Output of a DFT surrogate for materials that may not exist (not simulated directly)

amorphous germanium-antimony-selenium-sulfur (14 at.% Ge, 24 at.% Sb, 26 at.% Se and 36 at.% S)
functional: ML-r2SCAN+D3
remark: a learned potential made the glass
predicted bandgap without tail states: 1.9 eV

a-Te13.8Al11.1Ta8.8O66.3
functional: ML-hybrid DFT (HSE06)
remark: a learned potential made the glass
predicted band gap (tail states included): 4.0 eV

amorphous Si67Al18Sc15 oxynitride with 27% N
functional: ML-DFT (r2SCAN)
remark: a learned potential made the glass
predicted band gap (tail states included): 3.3 eV

amorphous gallium-arsenic-tellurium-sulfur (19 at.% Ga, 8 at.% As, 16 at.% Te and 57 at.% S)
functional: ML-hybrid DFT (HSE06)
remark: a learned potential made the glass
predicted bandgap without tail states: 1.8 eV

amorphous As73Ti27 oxide
functional: ML-hybrid DFT (HSE06)
remark: a learned potential made the glass
predicted band gap (tail states included): 4.3 eV

Al2O3-SrO glass (molar ratio 63.9:36.1)
functional: ML-DFT (r2SCAN)
remark: a learned potential made the glass
predicted band gap (tail states included): 4.0 eV

amorphous Ga17Ge10S46Te27
functional: ML-r2SCAN+D3
remark: a learned potential made the glass
predicted bandgap without tail states: 1.3 eV

a-Si12.6Al10.3Sr9.1Ti6.1O61.9
functional: ML-hybrid DFT (HSE06)
remark: a learned potential made the glass
predicted band gap (tail states included): 4.8 eV

amorphous gallium-selenium-sulfur (61 at.% Ga, 5 at.% Se and 34 at.% S)
functional: ML-r2SCAN+D3
remark: a learned potential made the glass
predicted bandgap without tail states: 1.9 eV

a-Si18.2La14.5Al3.6O63.6
functional: ML-DFT (r2SCAN)
remark: a learned potential made the glass
predicted band gap (tail states included): 4.5 eV

a-GeSi3S6
functional: ML-r2SCAN+D3
remark: a learned potential made the glass
predicted bandgap without tail states: 2.6 eV

amorphous Si54Y46 oxide
functional: ML-DFT (r2SCAN)
remark: a learned potential made the glass
predicted band gap (tail states included): 4.7 eV